* tetragonal Hf5Te4(110)/orthorhombic AlGaN2(010) [wurtzite (10-10)], lattice match 2: ML-r2SCAN+rVV10 (remark: this method failed a lab check) interface separation energy 1.31 J m-2
* cubic CaS(100)/cubic SrZrO3(100): ML-r2SCAN+rVV10 (remark: this method failed a lab check) interface separation energy 1.51 J m-2
* hexagonal MnTe(0001)/cubic ZnTe(111)A, lattice match 2: ML-r2SCAN+rVV10 (remark: this method failed a lab check) interface separation energy 0.68 J m-2
* tetragonal Ta2B(101)/tetragonal SnO2(100): ML-r2SCAN+rVV10 (remark: this method failed a lab check) interface separation energy 3.90 J m-2
* cubic MgS(100)/hexagonal Co(10-10): ML-r2SCAN+rVV10 (remark: this method failed a lab check) interface separation energy 1.49 J m-2
* P4/mmm CuAu(101) on Cmcm BaPd(010): ML-r2SCAN+rVV10 (remark: this method failed a lab check) interface separation energy 1.52 J m-2
* cubic VN(100)/monoclinic HfO2(10-1): ML-r2SCAN+rVV10 (remark: this method failed a lab check) interface separation energy 1.43 J m-2
* tetragonal Pb2ZrTiO6(100) [perovskite (110)]/cubic InP(111)B: ML-r2SCAN+rVV10 (remark: this method failed a lab check) interface separation energy 1.19 J m-2
* inverse perovskite Ti3AlN(100)/palmierite-type Ba3P2O8(0001): ML-r2SCAN+rVV10 (remark: this method failed a lab check) interface separation energy 0.62 J m-2
* cubic GaN(110)/orthorhombic PdSe2(001): ML-r2SCAN+rVV10 (remark: this method failed a lab check) interface separation energy 0.61 J m-2
* tetragonal Si3Ge(112) [diamond structure (110)]/trigonal BeF2(10-11): ML-r2SCAN+rVV10 (remark: this method failed a lab check) interface separation energy 0.67 J m-2
* cubic AlP(111)A/Al2AsSb(001) [P-4m2] [zincblende (100)]: ML-r2SCAN+rVV10 (remark: this method failed a lab check) interface separation energy 1.83 J m-2
* monoclinic SrBiO3(011)/cubic ScPdSb(100), lattice match 3: ML-r2SCAN+rVV10 (remark: this method failed a lab check) interface separation energy 1.90 J m-2
* tetragonal PrOCl(001)/tetragonal Sr3SiO5(101): ML-r2SCAN+rVV10 (remark: this method failed a lab check) interface separation energy 0.92 J m-2
* hexagonal MoSe2(0001)/cubic Ba2MgWO6(100): ML-r2SCAN+rVV10 (remark: this method failed a lab check) interface separation energy 0.51 J m-2
* Pm-3m ZrRu(110) on Fm-3m KF(100): ML-r2SCAN+rVV10 (remark: this method failed a lab check) interface separation energy 0.52 J m-2
* tetragonal Cu2ZnGeSe4(103)/anosovite-type Ta3N5(001): ML-r2SCAN+rVV10 (remark: this method failed a lab check) interface separation energy 1.08 J m-2
* orthorhombic CaSO4(010)/body-centered cubic Nb(100): ML-r2SCAN+rVV10 (remark: this method failed a lab check) interface separation energy 0.95 J m-2
* rhombohedral SbI3(0001)/HfO2(010) [Pbca]: ML-r2SCAN+rVV10 (remark: this method failed a lab check) interface separation energy 0.35 J m-2
* cubic YP(100)/cubic NaCl(100): ML-r2SCAN+rVV10 (remark: this method failed a lab check) interface separation energy 0.52 J m-2
* tetragonal Fe2B(101)/hexagonal MoTe2(0001): ML-r2SCAN+rVV10 (remark: this method failed a lab check) interface separation energy 1.06 J m-2
* rhombohedral ScAlCO(01-12)/tetragonal NbP(103): ML-r2SCAN+rVV10 (remark: this method failed a lab check) interface separation energy 1.54 J m-2
* I41/amd Sn(110) on P4/mmm FePd(101): ML-r2SCAN+rVV10 (remark: this method failed a lab check) interface separation energy 2.38 J m-2
* C2/m Pt3Si(10-1) on F-43m BeTe(110): ML-r2SCAN+rVV10 (remark: this method failed a lab check) interface separation energy 1.31 J m-2